ML-r²SCAN+rVV10 gives Pb3O2(SO3) [Cmc21] (remark: without LO-TO splitting) an ω_max(Γ) of 1020 cm^-1.
ML-r²SCAN+rVV10 gives Sb3As2Se3S6 [P-1] (remark: without LO-TO splitting) an ω_max(Γ) of 371 cm^-1.
ML-r²SCAN gives triclinic Ba₃SrSb₂O₉ [P1̄, #2] (remark: without LO-TO splitting) an ω_max(Γ) of 742 cm^-1.
ML-r²SCAN gives orthorhombic Li₂SiS₃ [Cmc2₁, #36] (remark: without LO-TO splitting) an ω_max(Γ) of 576 cm^-1.
ML-r²SCAN gives HAlO2 [C2] (remark: without LO-TO splitting) an ω_max(Γ) of 2997 cm^-1.
ML-r²SCAN predicts that monoclinic ZnSeO₃ [P2₁/c, #14] (remark: without LO-TO splitting) has an ω_max(Γ) of 854 cm^-1.
ML-r²SCAN+rVV10 gives orthorhombic CS₂ [Pmc2₁, #26] (remark: without LO-TO splitting) an ω_max(Γ) of 1273 cm^-1.
ML-r²SCAN predicts that triclinic Ca₃Si₃O₈(OH)₂ [P1̄, #2] (remark: without LO-TO splitting) has an ω_max(Γ) of 3404 cm^-1.
ML-r²SCAN gives tetragonal Fe₂PtRh [P4/mmm, #123] (remark: without LO-TO splitting) an ω_max(Γ) of 246 cm^-1.
ML-r²SCAN+U+rVV10 predicts that monoclinic CoFeF₆ [C2, #5] (remark: without LO-TO splitting) has an ω_max(Γ) of 627 cm^-1.
ML-r²SCAN+rVV10 gives monoclinic Mn₂TaSe₆ [C2/m, #12] (remark: without LO-TO splitting) an ω_max(Γ) of 282 cm^-1.
ML-r²SCAN predicts that hexagonal BaTiSi₃S₉ [P6̄c2, #188] (remark: without LO-TO splitting) has an ω_max(Γ) of 604 cm^-1.
ML-r²SCAN predicts that tetragonal BaSrYNbO₆ [P4₂/n, #86] (remark: without LO-TO splitting) has an ω_max(Γ) of 812 cm^-1.
ML-r²SCAN gives monoclinic BaCuCrSe₃ [Cm, #8] (remark: without LO-TO splitting) an ω_max(Γ) of 268 cm^-1.
ML-r²SCAN gives hexagonal CrBe₂ [P6₃/mmc, #194] (remark: without LO-TO splitting) an ω_max(Γ) of 783 cm^-1.
ML-r²SCANh predicts that orthorhombic Zn₄Te₃Po [Pmn2₁, #31] (remark: without LO-TO splitting) has an ω_max(Γ) of 188 cm^-1.
ML-r²SCAN gives NaPbBrF2 [P4mm] (remark: without LO-TO splitting) an ω_max(Γ) of 325 cm^-1.
ML-r²SCAN predicts that orthorhombic YGa [Pnma, #62] (remark: without LO-TO splitting) has an ω_max(Γ) of 203 cm^-1.
ML-r²SCANh gives tetragonal Sr₇Ti₃Nb₁₂N₂O₄₀ [P4̄m2, #115] (remark: without LO-TO splitting) an ω_max(Γ) of 962 cm^-1.
ML-r²SCAN gives rhombohedral K₃Sc₆O₁₀Cl [R3m, #160] (remark: without LO-TO splitting) an ω_max(Γ) of 677 cm^-1.
ML-r²SCAN+U predicts that tetragonal CaMo(IO₄)₂ [I4̄m2, #119] (remark: without LO-TO splitting) has an ω_max(Γ) of 900 cm^-1.
ML-r²SCAN gives monoclinic NaLa₆Nb₃Ag₂O₁₈ [P2₁/m, #11] (remark: without LO-TO splitting) an ω_max(Γ) of 795 cm^-1.
ML-r²SCAN predicts that tetragonal PtSeO₄ [P4₂/m, #84] (remark: without LO-TO splitting) has an ω_max(Γ) of 827 cm^-1.
ML-HSE06 gives tetragonal Ag₂CaGeO₄ [I4̄2m, #121] (remark: without LO-TO splitting) an ω_max(Γ) of 740 cm^-1.